Estimates for ideal, clean interfaces

When the Pm-3m MgPd(111)/Fm-3m SrCl2(111) interface is calculated with ML-predicted r²SCAN+rVV10 (remark: this method failed a lab check: work of separation), the ideal work of separation is 0.52 J/m2. We ran ML-predicted r²SCAN+rVV10 on the P4/mmm CoPt(001)/Fm-3m Co2MnSi(110) interface and found that its ideal work of separation is 4.48 J/m2. We ran ML-predicted r²SCAN+rVV10 on the P6_3/mmc Ru(0001)/Pm-3m BaZrO3(110) interface (remark: this method failed a lab check: work of separation) and found that its ideal work of separation is 1.6 J/m2. When the P4_2/mnm IrO2(101)/Pm-3m MgPd(110) interface is calculated with ML-predicted r²SCAN+rVV10, the ideal work of separation is 2.81 J/m2. When Cmcm BaCu4S3(010) on I-42d AgGaS2(110) is calculated with ML-predicted r²SCAN+rVV10, the ideal work of separation is 0.52 J/m2. When P63/m Nb3Se4(10-10) on Pnma Ca2SiO4(100) is calculated with ML-predicted r²SCAN+rVV10 (remark: this method failed a lab check: work of separation), the ideal work of separation is 1.1 J/m2. We ran ML-predicted r²SCAN+rVV10 on the P-6m2 WC(10-10)/R-3m RbHoSe2(10-11) interface (remark: this method failed a lab check: work of separation) and found that its ideal work of separation is 0.53 J/m2. When the Im-3m V(100)/Pmna PdP2O6(010) interface is calculated with ML-predicted r²SCAN+rVV10 (remark: this method failed a lab check: work of separation), the ideal work of separation is 1.9 J/m2. We ran ML-predicted r²SCAN+rVV10 on P-6m2 ZrTe(10-10) on Fm-3m Cu(100) and found that its ideal work of separation is 1.25 J/m2. When the Cmcm HfGe2(010)/Pm-3m RuAl(100) interface is calculated with ML-predicted r²SCAN+rVV10, the ideal work of separation is 4.82 J/m2. When the P6_3/mmc Ru(10-10)/I4_1/amd ScVO4(101) interface is calculated with ML-predicted r²SCAN+rVV10 (remark: this method failed a lab check: work of separation), the ideal work of separation is 1.61 J/m2. When the P6_3/mmc WB2(10-12)/P6_3/m Si3N4(10-10) interface is calculated with ML-predicted r²SCAN+rVV10 (remark: this method failed a lab check: work of separation), the ideal work of separation is 3.1 J/m2. We ran ML-predicted r²SCAN+rVV10 on I4/mmm TiGa3(112) on I4/mmm Ca2ZnN2(001) (remark: this method failed a lab check: work of separation) and found that its ideal work of separation is 1.68 J/m2. We ran ML-predicted r²SCAN+rVV10 on the Cc BiScO3(010)/P2_1/c Ca3WO6(10-1) interface and found that its ideal work of separation is 1.97 J/m2. We ran ML-predicted r²SCAN+rVV10 on P-3m1 ZrTe2(0001) on Cmcm BaZnOS(011) (remark: this method failed a lab check: work of separation) and found that its ideal work of separation is 0.38 J/m2. We ran ML-predicted r²SCAN+rVV10 on P63/mmc ZrNi3(0001) on R-3 Te4O9(0001) (remark: this method failed a lab check: work of separation) and found that its ideal work of separation is 2.42 J/m2.